Fe₄Zr₃As₄ (space group Pm)
functional: ML-r²SCAN
plasma frequency: 1.14 eV

molybdenum (111)/monolayer arsenene
functional: ML-r2SCAN+rVV10 with HSE06 band edges
remark: this method failed a lab check
Φ_Bn: 1.10 eV

Tm₂AlTl₂Ge₃Ir₄ (space group Cmc2₁)
functional: ML-OFR2
formation enthalpy: -0.57 eV/atom

monolayer ZrNCl on Ag(111)
functional: ML-r2SCAN+rVV10 with HSE06 band edges
remark: this method failed a lab check
Φ_Bn: 0.12 eV